Output of a DFT surrogate for materials that may not exist (not simulated directly):

ML-r²SCAN+rVV10 gives As1 O1 W1 (P-4n2) a colour parameter L* of 70.